Estimates, from a fitted model

Table. ML-estimated band gap E_g [electron-volts].
CsCu₂SbSe₄: 1.30
MgAl₄S₇: 4.03
K₇Os₃Br₁₉: 1.76
Tl₂CdSnSe₄: 1.21
Ba₀.₈Sr₀.₂S: 3.68
Cs0.75Rb0.25TbCdSe3: 2.43
Cs10Ti3As10S36: 1.81
ScRb₃As₂: 1.16
C₃N: 2.83
LaGeAgS₄: 2.85
Gd2Tl2P2Se9: 1.85
Cd₀.₀₂Zn₀.₉₈Se: 2.63
NaBr₀.₉₇Cl₀.₀₃: 6.96
In₂FeTe₄: 0.92
R3m Ga0.4Al0.6Se: 2.35
Mn0.94Ni0.06O: 3.68